Output of a DFT surrogate for possibly hypothetical materials (not calculations).

tetragonal Ga₂NbMg [P4/mmm] by ML-DFT (r2SCAN) → C33 176 GPa